- MgZnO2 (Pna21), at 300 K: ML-r2SCAN κ_lat without phonon-isotope scattering 27 W/m-K
- ZnBeS2 (P-4m2), at 300 K: ML-r2SCAN κ_lat without phonon-isotope scattering 30 W/m-K
- TiGeO3S (Cmc21), at 300 K: ML-r2SCAN+rVV10 κ_lat without phonon-isotope scattering 11 W/m-K
- Ba3LaGaO6 (R-3c), at 300 K: ML-r2SCAN+U κ_lat without phonon-isotope scattering 2.6 W/m-K
- Br2Gd2Ge (P-3m1, no. 164): ML-r2SCAN+rVV10 lattice contribution to the thermal conductivity at 300 K (directional average, single isotope per element, r2SCAN + BTE) 5 W/m-K
- ordered Mg2Sn0.5Ge0.5 (R-3m, no. 166), at T = 300 K: ML-r2SCAN κ_lat without phonon-isotope scattering 6 W/m-K
- O6PtRhSb (P-31c, no. 163), at T = 300 K: ML-r2SCAN κ_lat without phonon-isotope scattering 30 W/m-K
- NiSAs4O12 (C2/c), at 300 K: ML-r2SCAN+U κ_lat without phonon-isotope scattering 3.1 W/m-K
- In2Mg3O7 (Cmc21, no. 36), at T = 300 K: ML-r2SCAN+U κ_lat without phonon-isotope scattering 3 W/m-K
- HgO3Sb (P41212, no. 92), at T = 300 K: ML-r2SCAN+U κ_lat without phonon-isotope scattering 1.2 W/m-K
- AgIn3As2Se2 (P-4m2): ML-r2SCAN lattice contribution to the thermal conductivity at 300 K (directional average, single isotope per element, r2SCAN + BTE) 1.9 W/m-K
- divanadium pentoxide (C2/m, no. 12), temperature: 300: ML-r2SCAN lattice contribution to the thermal conductivity at 300 K (directional average, single isotope per element, r2SCAN + BTE) 6 W/m-K
- Ge4MgO9 (P4/n, no. 85), at T = 300 K: ML-r2SCAN+U κ_lat without phonon-isotope scattering 5 W/m-K
- O6TiZr2 (P-1, no. 2), temperature: 300: ML-r2SCAN lattice contribution to the thermal conductivity at 300 K (directional average, single isotope per element, r2SCAN + BTE) 5 W/m-K
- Li2SeTb2Te3 (Pc, no. 7), at T = 300 K: ML-r2SCAN+rVV10 κ_lat without phonon-isotope scattering 2.6 W/m-K
- CCPSe (C2, no. 5), at T = 300 K: ML-r2SCAN κ_lat without phonon-isotope scattering 1.0 W/m-K
- Cu4O8SnTi (P-1, no. 2): ML-r2SCAN lattice contribution to the thermal conductivity at 300 K (directional average, single isotope per element, r2SCAN + BTE) 7 W/m-K
- potassium lutetium sulfide (R-3m, no. 166), at T = 300 K: ML-r2SCAN+rVV10 κ_lat without phonon-isotope scattering 6 W/m-K
- ScHO (P4/nmm), at 300 K: ML-r2SCAN κ_lat without phonon-isotope scattering 14 W/m-K
- MnO8P2Ti (P21/m, no. 11), at T = 300 K: ML-r2SCAN+U κ_lat without phonon-isotope scattering 5 W/m-K
- Bi5La3O12 (C2/m, no. 12), at T = 300 K: ML-r2SCAN κ_lat without phonon-isotope scattering 1.9 W/m-K
- Cs4Hg3Se12Si2Zn3 (C2/c, no. 15), temperature: 300: ML-r2SCAN lattice contribution to the thermal conductivity at 300 K (directional average, single isotope per element, r2SCAN + BTE) 0.31 W/m-K
- LaTa3S6 (P6322), temperature: 300: ML-r2SCAN+rVV10 lattice contribution to the thermal conductivity at 300 K (directional average, single isotope per element, r2SCAN + BTE) 12 W/m-K
- LiO4Pb2Sc (I-42m, no. 121), temperature: 300: ML-r2SCAN lattice contribution to the thermal conductivity at 300 K (directional average, single isotope per element, r2SCAN + BTE) 2.6 W/m-K